Values estimated by a neural network for materials that may not exist (not first-principles results):

[ML-r2SCAN] Rh2Sc5 (C2/c): max. plasma freq. = 2.00 eV
[ML-r2SCAN] La9Co3CuIr2 (No. 156): max. plasma freq. = 2.37 eV
[ML-r2SCAN] CuAlSn2O6 (No. 7): max. plasma freq. = 0.60 eV
[ML-r2SCAN] Fe6Ag (Immm): max. plasma freq. = 6.28 eV
[ML-r2SCAN] La2Zn5Cd2Pt (No. 166): max. plasma freq. = 3.80 eV
[ML-r2SCAN] Sc2MgSn2 (No. 127): max. plasma freq. = 2.90 eV
[ML-r2SCAN] Ta3Pt4Fe4 (Immm): max. plasma freq. = 3.73 eV
[ML-r2SCAN] Nb4Ag5Si (No. 123): max. plasma freq. = 5.74 eV
[ML-r2SCAN] La2Rh3IrPd4 (No. 115): max. plasma freq. = 3.99 eV
[ML-r2SCAN+rVV10] titanium(IV) sulfide (TiS2) (No. 12): max. plasma freq. = 0.62 eV
[ML-r2SCAN] Pd8Ga2Bi (C2/m): max. plasma freq. = 5.23 eV
[ML-r2SCAN] TiIr4Co3 (No. 57): max. plasma freq. = 3.87 eV